Estimates, from a fitted model

Columns: ML-estimated band gap [eV]; ML-estimated shear modulus [gigapascals]; ML-estimated high-frequency dielectric constant; ML-estimated bulk modulus B [GPa]; ML-estimated heat conductivity [W/(m K)]
Ca7BrNaF4: 2.37, 21.3, 4.18, 40.6, 10
cubic Rb₂CCl₅.₂Br₀.₈ (No. 225): 4.35, 5.1, 2.71, 10.5, 0.47
lutetium yttrium vanadium oxide Lu₀.₅₃Y₀.₄₇VO₄: 3.65, 54, 3.98, 138, 7.1
ZnIn1.94Ga0.06Se4: 1.87, 20.1, 6.7, 38.8, 2.6
orthorhombic LiAsH₃I (No. 36): 3.81, 6.5, 3.63, 11.1, 1.6
SnHg7As4Br6: 1.60, 10.9, 7.2, 26.2, 0.42
TiCo0.79Ni0.21O3: 2.20, 74, 5.1, 182, 3.1
EuSe0.5S0.5: 1.85, 32.9, 5.8, 54, 2.6
monoclinic SiGeS₃ (No. 14): 2.76, 13.9, 5.9, 19.5, 2.4
Dy₃S₂NO₁₁: 5.39, 40.6, 3.07, 106, 2.2
InAg1.75Sb4.6Gd1.15Se11: 1.01, 17.9, 13.2, 40.8, 0.49
triclinic CsAs₂O₄ (No. 2): 3.86, 10.0, 3.03, 18.1, 1.3
Ti₂Cu₈.₉Co₀.₁B₆O₂₂: 2.50, 45.4, 3.83, 98, 2.6
Si₀.₅Sn₀.₅S₂: 3.11, 13.0, 5.2, 20.3, 2.3
LaClSe: 2.59, 30.1, 5.9, 62, 1.4
SrSiAg₂O₄: 2.54, 27.5, 3.79, 95, 1.4
MnZn0.8Co0.2P2O8: 2.07, 52, 3.53, 99, 2.8
magnesium cobalt oxide Mg₀.₂₅Co₀.₇₅O: 3.08, 75, 4.52, 171, 9
CuBr₀.₀₅Cl₀.₉₅: 3.24, 10.2, 3.75, 40.3, 0.64
rubidium gadolinium sodium telluride Rb₂.₅₈Gd₂Na₁.₄₂Te₅: 1.99, 11.7, 5.6, 21.3, 0.71
orthorhombic Ba₃Ho₂Zr₀.₄P₃.₆S₁₆ (No. 60): 2.93, 17.5, 5.00, 34.0, 0.9
Ba2NiSO6: 3.94, 40.0, 3.32, 79, 2.5
zinc cadmium sulfide Zn₀.₉₃Cd₀.₀₇S: 3.46, 31.1, 5.1, 75, 8
BaTlAsSe4: 1.68, 10.8, 7.0, 22.4, 0.54